Output of a DFT surrogate for known or invented materials (not first-principles results):

Calculations on GaHfTaO6 (P4_2nm) with ML-r2SCAN yield a universal anisotropy index of 1.3.

Calculations on Mg3Rh2In2 (R-3m) with ML-r2SCAN yield a universal anisotropy index of 2.0.

With ML-r2SCAN, we obtain for CaCo3Si2 (P6/mmm) a universal anisotropy index of 0.09.

Calculations on Sr2TaGe5PtRh4 (P2) with ML-r2SCAN yield a universal anisotropy index of 0.26.

With ML-r2SCAN, we obtain for Zr6GaP2 (P-62m) a universal anisotropy index of 0.10.

With ML-r2SCAN, we obtain for TiNbSnC (P6_3mc) a universal anisotropy index of 0.14.

With ML-r2SCAN+rVV10, we obtain for SnPb2S6 (R3) a universal anisotropy index of 2.0.

Calculations on Sr2MgPd3Sb4 (P-4m2) with ML-r2SCAN yield a universal anisotropy index of 0.14.

With ML-r2SCAN, we obtain for La2Nb2Zr2N (I4/mmm) a universal anisotropy index of 0.8.

Calculations on SnAl2S4 (Cccm) with ML-r2SCAN yield a universal anisotropy index of 1.0.

Calculations on Sr3Sc6BiSb6 (P-3) with ML-r2SCAN yield a universal anisotropy index of 0.27.

Calculations on Sc3AsSe2 (C2/m) with ML-r2SCAN yield a universal anisotropy index of 0.6.

Calculations on Zn4As2P (Fd-3m) with ML-r2SCAN yield a universal anisotropy index of 0.5.

With ML-r2SCAN, we obtain for Au2Ge (P21/m) a universal anisotropy index of 2.3.

Calculations on Sr2MnGa6 (Fm-3m) with ML-r2SCAN yield a universal anisotropy index of 0.4.

With ML-r2SCAN, we obtain for Mg2Al2TlInS8 (I-4) a universal anisotropy index of 0.9.

With ML-r2SCAN, we obtain for Ir7B3 (P63mc) a universal anisotropy index of 0.4.

Calculations on Li3CeSb2 (P-3m1) with ML-r2SCAN yield a universal anisotropy index of 0.7.

Calculations on CH3O4PZn (R-3) with ML-r2SCAN+rVV10 yield a universal anisotropy index of 0.7.

With ML-r2SCAN, we obtain for Sr2BiCuO6 (C2/m) a universal anisotropy index of 7.

Calculations on BaMg2As2Se4O4 (R-3) with ML-r2SCAN yield a universal anisotropy index of 1.4.

With ML-r2SCAN+rVV10, we obtain for Mn3O2S (C2/c) a universal anisotropy index of 1.0.

Calculations on BiCa7Mn5Ti3O23 (P1) with ML-r2SCAN+U yield a universal anisotropy index of 0.17.

With ML-r2SCAN, we obtain for La8MnZn2 (C2/m) a universal anisotropy index of 1.3.